These calculated values have been blurred a little, so none is exact

* monoclinic HfO2, S at the O position paired with a Cu interstitial defect: approximate HSE06 (remark: S_O–Cu_i(+6) may not be converged; a level of S_O–Cu_i may be missing) binding energy (isolated defects minus complex) for (S_O–Cu_i)^•••••• from S_O^•••• + Cu_i^•• -1.11 eV